Estimated by a model fitted to DFT

Crystal; Method; Remark; Result
Ni₂Si(101) (Pnma) on top of Sb₂TeSe₂(0001) (R3m); ML-r2SCAN+rVV10; this method failed a lab check: work of separation; work per unit area to separate the interface into two free surfaces 1.11 J/m²
MnPd(101) (P4/mmm) on top of B₆As(01-12) (R-3m); ML-r2SCAN+rVV10; this method failed a lab check: work of separation; work per unit area to separate the interface into two free surfaces 2.71 J/m²
Pm-3m HoTl(110) on Fd-3m Ge(100); ML-r2SCAN+rVV10; this method failed a lab check: work of separation; work per unit area to separate the interface into two free surfaces 1.94 J/m²
NiGe(001) (Pnma) on top of PbO(100) (Pbcm); ML-r2SCAN+rVV10; this method failed a lab check: work of separation; work per unit area to separate the interface into two free surfaces 0.49 J/m²
YB₁₂(110) (Fm-3m) on top of ZrRu(110) (Pm-3m); ML-r2SCAN+rVV10; -; work per unit area to separate the interface into two free surfaces 4.35 J/m²
Y(0001) coating on CrB-type NbB(111); ML-r2SCAN+rVV10; this method has passed no lab check, and failed one on pairs that react; reversible work per unit area to separate the interface into two free surfaces 3.27 J/m²
Zr(10-11) (P6₃/mmc) on top of ZnF₂(101) (P4₂/mnm); ML-r2SCAN+rVV10; this method failed a lab check: work of separation; work per unit area to separate the interface into two free surfaces 3.08 J/m²
Fd-3m C(100) on Cmcm Sr3Sn2O7(100); ML-r2SCAN+rVV10; -; work per unit area to separate the interface into two free surfaces 1.58 J/m²
P63/mmc VP(10-10) on Fm-3m YSb(100); ML-r2SCAN+rVV10; -; work per unit area to separate the interface into two free surfaces 1.16 J/m²
PdTe(10-10) (P6₃/mmc) on top of MoP(10-11) (P-6m2); ML-r2SCAN+rVV10; -; work per unit area to separate the interface into two free surfaces 1.98 J/m²
Pm-3m LuPd(100) on P-6m2 TaN(10-10); ML-r2SCAN+rVV10; -; work per unit area to separate the interface into two free surfaces 3.31 J/m²
MnIr(110) (P4/mmm) on top of BAs(110) (F-43m); ML-r2SCAN+rVV10; this method failed a lab check: work of separation; work per unit area to separate the interface into two free surfaces 2.9 J/m²
I4/mmm Sr2TiO4(001) on P63/mmc CuScO2(11-20); ML-r2SCAN+rVV10; -; work per unit area to separate the interface into two free surfaces 1.61 J/m²
Pd(110) (Fm-3m) on top of GaSe(0001) (P-6m2); ML-r2SCAN+rVV10; this method failed a lab check: work of separation; work per unit area to separate the interface into two free surfaces 1.15 J/m²
Cs(110) (Im-3m) on top of Hf₃Te₂(001) (I4/mmm); ML-r2SCAN+rVV10; -; work per unit area to separate the interface into two free surfaces 0.56 J/m²
RuAl(100) (Pm-3m) on top of TlBiS₂(10-14) (R-3m); ML-r2SCAN+rVV10; this method failed a lab check: work of separation; work per unit area to separate the interface into two free surfaces 3.73 J/m²
NbAs₂(001) (C2/m) on top of GeSe(100) (Pnma); ML-r2SCAN+rVV10; this method failed a lab check: work of separation; work per unit area to separate the interface into two free surfaces 1.72 J/m²
PdCoO₂(01-15) (R-3m) on top of Cu₆Sn₅(100) (C2/c); ML-r2SCAN+rVV10; -; work per unit area to separate the interface into two free surfaces 2.64 J/m²
R-3m Sr3V2O8(0001) on P4/nmm LaCuOS(001); ML-r2SCAN+rVV10; -; work per unit area to separate the interface into two free surfaces 1 J/m²
ScPt(110) (Pm-3m) on top of TbHg(111) (Pm-3m); ML-r2SCAN+rVV10; -; work per unit area to separate the interface into two free surfaces 2.31 J/m²
HgIn(01-12) (R-3m) on top of KBr(100) (Fm-3m); ML-r2SCAN+rVV10; this method failed a lab check: work of separation; work per unit area to separate the interface into two free surfaces 0.28 J/m²
Rh(111) (Fm-3m) on top of BaCu₂S₂(001) (Pnma); ML-r2SCAN+rVV10; this method failed a lab check: work of separation; work per unit area to separate the interface into two free surfaces 2.67 J/m²
I-4 Ni3P(101) on F-43m GaN(110); ML-r2SCAN+rVV10; this method failed a lab check: work of separation; work per unit area to separate the interface into two free surfaces 1.94 J/m²
Fm-3m Ir(111) on Pnma Ca3SiO(100); ML-r2SCAN+rVV10; this method failed a lab check: work of separation; work per unit area to separate the interface into two free surfaces 2 J/m²
ZrTe₂(0001) (P-3m1) on top of Pd(111) (Fm-3m); ML-r2SCAN+rVV10; -; work per unit area to separate the interface into two free surfaces 1.51 J/m²
TaNi₂(112) (I4/mmm) on top of GeO₂(100) (P4₂/mnm); ML-r2SCAN+rVV10; this method failed a lab check: work of separation; work per unit area to separate the interface into two free surfaces 2.68 J/m²
Ta₂N(0001) (P-31m) on top of HgCdTe₂(001) (P-4m2) [zincblende (100)]; ML-r2SCAN+rVV10; this method failed a lab check: work of separation; work per unit area to separate the interface into two free surfaces 2.34 J/m²
Li(100) (Im-3m) on top of SrHBr(001) (P4/nmm); ML-r2SCAN+rVV10; this method failed a lab check: work of separation; work per unit area to separate the interface into two free surfaces 0.25 J/m²
W₂B(001) (I4/mcm) on top of Sr₂TiO₄(001) (I4/mmm); ML-r2SCAN+rVV10; this method failed a lab check: work of separation; work per unit area to separate the interface into two free surfaces 1.45 J/m²
MnGa(001) (P4/mmm) on top of Sr₃Ti₂O₇(001) (I4/mmm); ML-r2SCAN+rVV10; this method failed a lab check: work of separation; work per unit area to separate the interface into two free surfaces 1.41 J/m²
Al(111) (Fm-3m) on top of Mo₅Ge₃(101) (I4/mcm); ML-r2SCAN+rVV10; -; work per unit area to separate the interface into two free surfaces 2.97 J/m²
P63/mmc Tm(0001) on Pm-3m TiIr3(111); ML-r2SCAN+rVV10; -; work per unit area to separate the interface into two free surfaces 4.36 J/m²